Surrogate-model predictions

F on Te's site next to W on Cd's site in zinc-blende CdTe [F-43m] was studied in surrogate HSE06 (remark: shallow levels aren't counted), where its trap level Et − Ev (1+/0) equals 1.37 eV.

Interstitial Cu next to interstitial Mn in 4H-SiC [P63mc] was studied in estimated HSE06 (remark: shallow levels aren't counted), where its trap level Et − Ev (1+/0) equals 2.19 eV.

C on Be's site next to Cl on O's site in wurtzite BeO [P63mc] was studied in ML-estimated HSE06 (remark: shallow levels aren't counted), where its trap level Et − Ev (3+/1+) equals 4.12 eV.

A P–Y defect pair (P_O–Y_Al) in theta-Al2O3 [#12] was studied in ML-predicted HSE06, where its pairing energy (positive = bound) for P_O^0 + Y_Al^0 ⇌ (P_O-Y_Al)^0 equals 0.1 eV.

Within ML-predicted HSE06, a P–Ti defect pair (P_Zr–Ti_Zr) in monoclinic ZrO2 is found to have a pairing energy (positive = bound) for neutral pair from neutral constituents of 1.13 eV.

Within surrogate HSE06, a Ca–Li defect pair (Ca_Hf–Li_Hf) in orthorhombic HfO2 (hafnium oxide) [#29] is found to have a pairing energy (positive = bound) for neutral pair from neutral constituents of 1.38 eV.

Within surrogate HSE06, a La–Sr defect pair (La_Sn–Sr_Sn) in rutile SnO2 [#136] is found to have a pairing energy (positive = bound) for La_Sn^1- + Sr_Sn^0 ⇌ (La_Sn-Sr_Sn)^1- of 0.85 eV.

A F–Ge defect pair (F_As–Ge_Ga) in CuAu-I ordered InGaAs2 [#115] (an ordered alloy) was studied in estimated HSE06, where its pairing energy (positive = bound) for F_As^0 + Ge_Ga^1+ ⇌ (F_As-Ge_Ga)^1+ equals 0.57 eV.

An Al–Zn defect pair (Al_Ge–Zn_Ge) in Ge was studied in ML-HSE06, where its pairing energy (positive = bound) for Al_Ge^1- + Zn_Ge^2- ⇌ (Al_Ge-Zn_Ge)^3- equals -0.93 eV.

P on N's site next to Si on B's site in h-BN [P63/mmc] was studied in ML-HSE06, where its pairing energy (positive = bound) for P_N^0 + Si_B^0 ⇌ (P_N-Si_B)^0 equals 0.5 eV.

Within estimated HSE06, a Mg–Zn defect pair (Mg_Si–Zn_Si) in Si is found to have a pairing energy (positive = bound) for Mg_Si^0 + Zn_Si^1- ⇌ (Mg_Si-Zn_Si)^1- of 1.78 eV.

A Ca–Mn defect pair (Ca_La–Mn_La) in A-La2O3 was studied in ML-HSE06, where its pairing energy (positive = bound) for Ca_La^0 + Mn_La^2+ ⇌ (Ca_La-Mn_La)^2+ equals 0.49 eV.